Estimates, from a fitted model

For each compound: ML-estimated fundamental band gap [electron-volts]; ML-estimated Debye characteristic temperature [K]; ML-estimated dielectric constant ε_∞
In0.92Ga0.08N | 1.08 397 6.8
CaTlSe₃ | 1.36 179 7.9
Sr₁.₉Ca₀.₁NiWO₆ | 3.16 425 4.29
SnGeS₄ | 3.07 217 5.4
Nb₂Li₃AgSe₁₂ | 1.21 201 7.4
Ba₆BiB₃Te₁₂ | 1.16 138 7.2
BaZn₂Cl₂O₂ | 4.76 262 3.18
Zn₀.₃₉Mn₂.₆₁O₄ | 2.21 493 5.1